Estimated by a model fitted to DFT

We ran ML-estimated HSE06 on Mn on the Hf sublattice directly beside Zr at a site normally held by Hf in monoclinic HfO2 (space group P21/c) and found that its neutral binding energy is 0.01 eV. When Cl on C's site next to Te on C's site in 4H-SiC is calculated with surrogate HSE06, the pair binding energy for a Fermi level at the valence band's top is -2.17 eV. We ran ML-predicted HSE06 on one Li atom in an interstitial position next to the Al-on-Si substitution in alpha-quartz SiO2 (space group P3221) and found that its complex binding energy, Al_Si(-1) + Li_i(+1) → Al_Si–Li_i(0) is 1.28 eV. When the Zn_B-F_i complex in cubic BN is calculated with estimated HSE06, the binding energy (positive if they attract) (Zn_B(-1) + F_i(0) → Zn_B–F_i(-1)) is 0.76 eV.